## Fe<sub>2</sub>O<sub>3</sub>(01-12) on top of Rb<sub>2</sub>S(111)
ML-r²SCAN+rVV10 with HSE06 band edges results
valence-band edge of Fe<sub>2</sub>O<sub>3</sub> above that of Rb<sub>2</sub>S: -1.00 eV

## AlGaAs<sub>2</sub>(001) [zincblende (100)] on top of Ba<sub>2</sub>In<sub>2</sub>O<sub>5</sub>(100)
ML-r²SCAN+rVV10 results
remark: this method failed a lab check
work of separation: 2.32 J/m²

## melt-quenched amorphous lead-germanium-arsenic-selenium (23 at.% Pb, 9 at.% Ge, 13 at.% As and 55 at.% Se)
ML-r²SCAN+rVV10 results
remark: a learned potential made the glass
Young's modulus: 19.5 GPa

## Pt<sub>2</sub>In<sub>2</sub>O<sub>7</sub> (space group Fd-3m)
ML-r2SCAN meta-GGA results
effective mass of electrons: 0.88 m_e

## TlYS<sub>2</sub> (space group C222)
ML-r²SCAN and r²SCAN+rVV10 results
ε<sub>inf</sub>: 6.84

## CsTe<sub>2</sub>Cl<sub>6</sub> (space group P-31m)
ML-r²SCAN+U+rVV10 results
effective mass of a hole (m*<sub>h</sub>): 8.5 m_e

## bilayer NaMo<sub>2</sub>O<sub>2</sub>Br<sub>6</sub>
ML-r²SCAN+rVV10 results
remark: this method failed a lab check
work of separation: 0.229 J/m²

## PtIn<sub>2</sub>(111)/PbSe(100) Schottky contact
ML-r²SCAN+rVV10 with HSE06 band edges results
remark: this method failed a lab check
Φ<sub>Bn</sub>: -0.19 eV